Surrogate-model predictions

Q: What does estimated r²SCAN+rVV10 give for P63mc BeO(10-10) on P63/mmc LaSeF(10-10)?
A: The work of separation is 1 J/m².

Task: estimate the estimated r²SCAN+rVV10 result for ZrRh₃(110) (Pm3̄m) on TiS₃(101̄) (P2₁/m) (remark: this method failed a lab check: work of separation).
Answer: work of separation 3.2 J/m²

Q: What does estimated r²SCAN+rVV10 give for I4/mmm In(101) on Pmmn Ag3Sn(001)?
A: The work of separation is 1.2 J/m².

Q: What does estimated r²SCAN+rVV10 give for Cu(100) (Fm3̄m) on MgGeP₂(001) (I4̄2d) (remark: this method failed a lab check: work of separation)?
A: The work of separation is 2.3 J/m².

Q: What does estimated r²SCAN+rVV10 give for an Al₃Sc(111)/Ru-terminated caesium chloride-structured RuSi(111) stack (remark: this method has passed no lab check, and failed one on pairs that react)?
A: The work of separation is 3.7 J/m².

Q: What does estimated r²SCAN+rVV10 give for ZnS(100) (F4̄3m) on TlCl(100) (Pm3̄m)?
A: The work of separation is 0.4 J/m².

Task: estimate the estimated r²SCAN+rVV10 result for ZrN(100) (Fm3̄m) on Zr₂Si(101) (I4/mcm).
Answer: work of separation 2.7 J/m²

Task: estimate the estimated r²SCAN+rVV10 result for Cu(100) (Fm3̄m) on Ca₂Ge(011) (Pnma) (remark: this method failed a lab check: work of separation).
Answer: work of separation 1.8 J/m²

Task: estimate the estimated r²SCAN+rVV10 result for P6/mmm YGa2(10-11) on Pnnm FeAs2(010) (remark: this method failed a lab check: work of separation).
Answer: work of separation 1.6 J/m²

Task: estimate the estimated r²SCAN+rVV10 result for Ir₃Si₄(100) (Pnma) on MoB₂(011̄2) (R3̄m).
Answer: work of separation 3.7 J/m²

Q: What does estimated r²SCAN+rVV10 give for YFeO₃(110) (Pnma) on NdAlO₃(0001) (R3̄c)?
A: The work of separation is 3.1 J/m².

Task: estimate the estimated r²SCAN+rVV10 result for FeNi₃(110) (Pm3̄m) on CoGe₂(110) (Cmce).
Answer: work of separation 3.9 J/m²

Q: What does estimated r²SCAN+rVV10 give for AgGaSe₂(110) (I4̄2d) on NaMgAs(101) (P4/nmm)?
A: The work of separation is 0.6 J/m².

Q: What does estimated r²SCAN+rVV10 give for WC(101̄1) (P6̄m2) on CrB(021) (Cmcm)?
A: The work of separation is 6 J/m².

Task: estimate the estimated r²SCAN+rVV10 result for Nb₂Se(100) (C2/m) on Nb₃B₄(001) (Immm).
Answer: work of separation 3.3 J/m²

Q: What does estimated r²SCAN+rVV10 give for Ir(110) (Fm3̄m) on Li(110) (Im3̄m)?
A: The work of separation is 3.7 J/m².

Task: estimate the estimated r²SCAN+rVV10 result for P63/mmc RhTe(10-10) on Pnma SrZrO3(010) (remark: this method failed a lab check: work of separation).
Answer: work of separation 0.5 J/m²

Task: estimate the estimated r²SCAN+rVV10 result for BN(110) (F4̄3m) on InTaO₄(110) (P2/c).
Answer: work of separation 1.9 J/m²

Q: What does estimated r²SCAN+rVV10 give for RuTe₂(100) (Pa3̄) on KCl(110) (Fm3̄m)?
A: The work of separation is 0.2 J/m².

Task: estimate the estimated r²SCAN+rVV10 result for NiSi(001) (Pnma) on CsICl₂(011̄2) (R3̄m) (remark: this method failed a lab check: work of separation).
Answer: work of separation 1.1 J/m²

Task: estimate the estimated r²SCAN+rVV10 result for a Ca(111)/TaN-terminated TaN(101̄1) (tungsten carbide type) stack (remark: this method has passed no lab check, and failed one on pairs that react).
Answer: work of separation 2.7 J/m²

Q: What does estimated r²SCAN+rVV10 give for Ti₂O(101̄0) (P3̄m1) on NaInSe₂(101̄1) (R3̄m) (remark: this method failed a lab check: work of separation)?
A: The work of separation is 2.5 J/m².

Q: What does estimated r²SCAN+rVV10 give for TiN(100) (Fm3̄m) on RbYS₂(101̄4) (R3̄m) (remark: this method failed a lab check: work of separation)?
A: The work of separation is 0.6 J/m².

Q: What does estimated r²SCAN+rVV10 give for BaCeO₃(001) (Pnma) on PbSe(100) (Fm3̄m)?
A: The work of separation is 0.7 J/m².

Task: estimate the estimated r²SCAN+rVV10 result for CaUO₄(011̄2) (R3̄m) on ZrO₂(111) (P2₁/c).
Answer: work of separation 1.9 J/m²

Q: What does estimated r²SCAN+rVV10 give for Ti₂O(101̄0) (P3̄m1) on Cd(101̄1) (P6₃/mmc)?
A: The work of separation is 3 J/m².

Q: What does estimated r²SCAN+rVV10 give for Fddd TiSi2(010) on I4/mmm In(101)?
A: The work of separation is 1.7 J/m².

Q: What does estimated r²SCAN+rVV10 give for Nb₂AlC(0001) (P6₃/mmc) on Bi₂Al₄O₉(100) (Pbam) (remark: this method failed a lab check: work of separation)?
A: The work of separation is 0.9 J/m².

Task: estimate the estimated r²SCAN+rVV10 result for La(0001) (P6₃/mmc) on BiCuS₂(001) (Pnma) (remark: this method failed a lab check: work of separation).
Answer: work of separation 3.1 J/m²

Q: What does estimated r²SCAN+rVV10 give for Au(111) on Pd2Si(10−11) (Fe2P structure) (remark: this method has passed no lab check, and failed one on pairs that react)?
A: The work of separation is 2.3 J/m².

Q: What does estimated r²SCAN+rVV10 give for BAs(110) (F4̄3m) on Rb₂S(110) (Fm3̄m)?
A: The work of separation is 0.4 J/m².

Q: What does estimated r²SCAN+rVV10 give for Ni₃Se₂(101̄1) (R32) on GaSb(110) (F4̄3m) (remark: this method failed a lab check: work of separation)?
A: The work of separation is 0.8 J/m².